Rough figures, taken from calculations and perturbed at random

At the approximate r2SCAN level, interstitial As diffusion in rhombohedral LaAlO3 (charge state +3) (remark: At the highest saddle the closed shell isn't the lowest electronic state) shows a 3D migration barrier of 1.45 eV.